However they are worded, all statements below give machine-learned estimates of the named method's results, not calculations or measurements. Some random noise has been added.

For La at a substitutional site neighboring Pt at a substitutional site in Si, the binding energy Eb for neutral pair from neutral constituents (positive = bound) at the ML-estimated HSE06 hybrid DFT level of theory is 1.89 eV.
Result for Be occupying one W site paired with the Co adatom at nearest-neighbour distance in 1L WS2, ML-estimated HSE06 hybrid DFT level, neutral-pair binding energy: 4.1 eV.
Checked the ML-estimated r2SCAN meta-GGA solute segregation energy (energy with the dopant at its preferred interface site less that with it in the semiconductor) for Se substituting for Ge at the boundary between Ge(111) and a film of RhO2 (remark: an idealized interface) and got -1.73 eV.
According to ML-estimated HSE06 hybrid DFT, the E_b for neutral pair from neutral constituents (isolated defects minus complex) for Sn_Ge-Nbᵢ in germanium equals about 0.12 eV.
